Tl2ThTe3 (Fddd); ML-r²SCAN+rVV10; mean electron effective mass: 0.9 electron masses
β-Ga2O3/β-AlGaO3 heterostructure grown on β-Al1.25Ga0.75O3(010); an ML model of a dielectric-dependent hybrid + spin-orbit coupling (remark: this method failed a lab check); hole barrier from the first layer into the second: 0.0 eV
RaPdSn2O6(021) slab (Cmmm); ML-r²SCAN+rVV10; ionization potential: 4.2 eV
MgZn3CdHg3O8 (P2); ML-HSE; estimated band gap: 2.1 eV
C8H9BrN2O4 (P-1); ML-r²SCAN+rVV10; mean electron effective mass: 7 electron masses
Si0.8B0.2O1.63N0.18/4H-SiC gate stack; ML-r²SCAN with hybrid band edges (remark: a learned potential made the glass; this method failed a lab check); electron barrier: 3.2 eV
La3Fe2Ge2C3 (I4/mmm); ML-r²SCAN; shear modulus: 51 GPa
SrSn2O2S (P2_1/m); ML-r²SCAN+rVV10; hole mass: 0.9 m_e
Ti2Nb5Rh (Pbam); ML-r²SCAN; shear modulus: 43 GPa
Ni2B on InAs(001); ML-r²SCAN with HSE06 band edges (remark: this method failed a lab check); electron barrier: -0.3 eV
CdAsO2Cl (P2_1/m), O(i) defect; ML-HSE (remark: further charges may be stable); transition level above valence band (+1/0): 0.6 eV
VB on Ga2AsP(110); ML-r²SCAN with HSE06 band edges (remark: this method failed a lab check); electron barrier: 0.9 eV
SiSnIr2Au2Se6 (Cmcm); ML-r²SCAN; shear modulus: 35 GPa
Ti4Co3Pt(111) slab (Pmmm); ML-r²SCAN; surface energy: 2.3 J/m²
InAs/InxGa1−xP (x = 0.375) heterostructure grown on GaAs(001); ML-HSE06 + spin-orbit coupling (remark: this method failed a lab check); hole barrier from the first layer into the second: 0.8 eV
Co5Pd3 (Cmmm), neutral Pd vacancy, Pd-rich; ML-r²SCAN; formation energy: 1.6 eV
MgTiO3 (R3c); ML-r²SCAN, quasi-harmonic to first order; mean linear thermal expansion at 300 K by r2SCAN: 8 10⁻⁶/K
Mg2ZrPd9 (P4/mmm); ML-r²SCAN; estimated band gap: 0.0 eV
amorphous Si64Y36 oxynitride with 16% N; an ML model of a learned potential; density: 3.5 g/cm³
ScTi5Co6 (Immm), neutral Va(Co) defect, Co-rich; ML-r²SCAN; formation energy: 1.8 eV
Zn2Ga2S5 (P21); ML-r²SCAN; static dielectric constant: 8
amorphous Ge12Si23As11O39Se15; ML-r²SCAN+D3 (remark: a learned potential made the glass); estimated gap without tail states: 2.5 eV
Ti3N4 (R3), (10-14) surface; ML-r²SCAN; ionization potential: 5.3 eV
GaN(000-1)/CrP2 interface; ML-r²SCAN; interface energy: 1.8 J/m²